Learned estimates of DFT results for possibly hypothetical materials.

InCuHfN2S in Cmcm, neutral Cu vacancy, Cu-rich by ML-r2SCAN+rVV10 => formation energy E_f 0.21 eV